Estimated by a model fitted to DFT

With estimated r²SCAN+rVV10, we obtain for the HfB₂ (0001)/SiC (111)A [F4̄3m] interface (remark: this method failed a lab check: work of separation) a work of separation of 5.33 J/m².
Calculations on the Pd₄S (100)/CoCr₂O₄ (111) interface with estimated r²SCAN+rVV10 (remark: this method failed a lab check: work of separation) yield a work of separation of 1.92 J/m².